Machine-learning estimates, not calculations

{"compound": "monoclinic HfO2", "space_group": "P21/c", "system": "Re on Hf's site next to interstitial N", "method": "ML-HSE06", "complex binding energy for total charge +2 [eV]": 1}